Machine-learning estimates for known or invented materials.

ML-DFT-HSE06 run on Mg4Y5Ga3S16 (space group P2) finished: predicted bandgap = 2.95 eV
ML-DFT-HSE06 run on Sr3Mn4Zn4As4Te5 (space group P-4m2) finished: predicted bandgap = 1.35 eV
ML-DFT-HSE06 run on Na₃CaZn₂Br₉ (space group P3̄m1) finished: predicted bandgap = 3.75 eV
ML-DFT-HSE06 run on Cr(OH)₂I·2H₂O (space group C2/c) finished: predicted bandgap = 3.85 eV
ML-DFT-HSE06 run on NiOs₂O₆ (space group R3) finished: predicted bandgap = 1.16 eV
ML-DFT-HSE06 run on Si₄Y₃S (space group Pmn2₁) finished: predicted bandgap = 0.00 eV
ML-DFT-HSE06 run on GeSi2As4 (space group P-42m) finished: predicted bandgap = 0.21 eV
ML-DFT-HSE06 run on KBiCr₄O₁₄ (space group I4) finished: predicted bandgap = 3.58 eV
ML-DFT-HSE06 run on C₂₄H₂₂Ta₄O₆ (space group P1̄) finished: predicted bandgap = 2.60 eV
ML-DFT-HSE06 run on Cs₂ZnSi₂SnGe₅ (space group Cmcm) finished: predicted bandgap = 0.89 eV
ML-DFT-HSE06 run on SnPt₃S₂O₁₄ (space group R3̄) finished: predicted bandgap = 3.27 eV
ML-DFT-HSE06 run on NaZn₄CuAg₂B₂Se₉ (space group Fd3̄) finished: predicted bandgap = 1.82 eV
ML-DFT-HSE06 run on MnCd₂HgS₄ (space group P4̄m2) finished: predicted bandgap = 1.75 eV
ML-G0W0 with spin-orbit coupling run on Sr₂Be₂Al₂O₇ (space group R3̄m) finished: predicted bandgap = 6.45 eV
ML-DFT-HSE06 run on CsAu₈GaGeSe₄ (space group P4/mmm) finished: predicted bandgap = 0.87 eV
ML-DD-r²SCANH with spin-orbit coupling run on Li3As4O12 (space group P-1) finished: predicted bandgap = 4.36 eV
ML-DFT-HSE06 run on Rb₇SF₅ (space group Cmcm) finished: predicted bandgap = 2.93 eV
ML-G0W0 with spin-orbit coupling run on calcium pyrotantalate (space group P2₁/c) finished: predicted bandgap = 5.52 eV
ML-DFT-HSE06 run on S₁₂H₁₆N₆O₂₀Mg (space group P1̄) finished: predicted bandgap = 4.87 eV
ML-DFT-HSE06 run on In5As3S3 (space group P-62c) finished: predicted bandgap = 1.08 eV
ML-DFT-HSE06 run on Ba₂Sr₇InAs₇ (space group I4mm) finished: predicted bandgap = 1.18 eV
ML-DFT-HSE06 run on LaRhB2O6 (space group C2/c) finished: predicted bandgap = 3.38 eV
ML-DFT-HSE06 run on Sc₁₁Ga₂₀FeO₄₈ (space group P1) finished: predicted bandgap = 4.27 eV
ML-DFT-HSE06 run on AgIrF₆ (space group Fm3̄m) finished: predicted bandgap = 1.29 eV